A machine-learned model estimated all of the following values to approximate the stated functional; they are not calculations or measurements. Some random noise has been added.

Using surrogate HSE, we find that the binding energy (positive if they attract) (between neutral defects) for a Nb substitutional neighboring a Cu substitutional in diamond-cubic germanium (Fd-3m, no. 227) is 1.1 eV.
Q: What is the surrogate HSE binding energy (positive if they attract) (between neutral defects) for an interstitial silver atom adjacent to an interstitial carbon atom in zinc-blende SiGe (F-43m, long-range-ordered alloy)? A: 1.37 eV.
The short answer is that the surrogate HSE binding energy (positive if they attract) (between neutral defects) for Ni on Si's site next to interstitial S in zinc-blende SiGe (F-43m, an ordered alloy) is 1.3 eV.
Estimated pairing energy (neutral pair from neutral constituents, energy released on pairing) for the chromium–indium complex (Cr_Ge–In_Ge) in zincblende SiGe (F-43m, an ordered alloy) (surrogate HSE): 0.2 eV.
For an extra Au atom between lattice sites bound to a vacant site bordered by one Ga in substitutional positions in diamond-cubic germanium, the incremental binding energy (separate cluster and interstitial minus the combined complex, all neutral) at the surrogate HSE level of theory is about 4.7 eV.
